Ba$_{7}$B$_{4}$Te$_{13}$ in C2/c, #15 / ML-r2SCAN meta-GGA / r2SCAN gap without the coupling 1.6 eV
C7H3LiN2O2S in P21/c / ML-r2SCAN meta-GGA / r2SCAN gap without the coupling 2.7 eV
NaMgSnPS in P63mc / ML-r2SCAN meta-GGA / r2SCAN gap without the coupling 1.4 eV
Sr3BCNBr2 in Pnma / ML-r2SCAN meta-GGA / r2SCAN gap without the coupling 2.2 eV